Machine-learning estimates for real and hypothetical materials (not simulated directly).

Calculations on Rb₂Rh₂GeO₆ in C2/m, No. 12 with ML-r2SCAN + SOC yield a conduction-band spin splitting of 0.0 meV.
Calculations on Tl₂PaI₄Br₂ in C2/m, No. 12 with ML-r2SCAN+rVV10 yield an atomisation energy per atom of 3.38 eV atom⁻¹.